Be2ZnCd3S6 in R-3m, S on the Be site; ML-DD-RSH-CAM (remark: further charges may be stable); transition level above valence band (+1/0) 1.0 eV
NaSi2N3 in Cmc21, substitutional Sc impurity at the Na site; ML-r²SCAN with HSE06 band edges (remark: further charges may be stable); transition level above valence band (+1/0) 4.5 eV